monolayer PdSe2 on Fe(110) by ML-r2SCAN+rVV10 with HSE06 band edges (remark: this method failed a lab check) → barrier height ΦBn 1.09 eV
BiOI monolayer contacted by As(01-12) by ML-r2SCAN+rVV10 with HSE06 band edges (remark: this method failed a lab check) → barrier height ΦBn -0.21 eV
PdSe2 monolayer contacted by Al(111) by ML-r2SCAN+rVV10 with HSE06 band edges (remark: this method failed a lab check) → barrier height ΦBn 0.93 eV
SnO monolayer contacted by AuAl2(111) by ML-r2SCAN+rVV10 with HSE06 band edges (remark: this method failed a lab check) → barrier height ΦBn 1.62 eV
MoS2 monolayer contacted by TiSe2 by ML-r2SCAN+rVV10 with HSE06 band edges (remark: this method failed a lab check) → barrier height ΦBn 1.24 eV
MoS2 monolayer contacted by PtTe2 by ML-r2SCAN+rVV10 with HSE06 band edges (remark: this method failed a lab check) → barrier height ΦBn 0.35 eV
monolayer TiS3 on TiS2 by ML-r2SCAN+rVV10 with HSE06 band edges (remark: this method failed a lab check) → barrier height ΦBn 0.88 eV
GaTe monolayer contacted by Ca2N by ML-r2SCAN+rVV10 with HSE06 band edges (remark: this method failed a lab check) → barrier height ΦBn 0.48 eV
monolayer GaSe on Y(10-10) by ML-r2SCAN+rVV10 with HSE06 band edges (remark: this method failed a lab check) → barrier height ΦBn 1.73 eV
WSi2N4 monolayer contacted by In(101) by ML-r2SCAN+rVV10 with HSE06 band edges (remark: this method failed a lab check) → barrier height ΦBn 0.76 eV
HfSe2 monolayer contacted by CoSi2(111) by ML-r2SCAN+rVV10 with HSE06 band edges (remark: this method failed a lab check) → barrier height ΦBn 0.29 eV
Bi2Te3 monolayer contacted by Td-WTe2 by ML-r2SCAN+rVV10 with HSE06 band edges (remark: this method failed a lab check) → barrier height ΦBn -0.25 eV